| Crystal | Symmetry | Theory | Predicted band gap [eV] |
|---|---|---|---|
| Mg16Te7SeS7O | No. 1 | ML-HSEsol | 2.93 |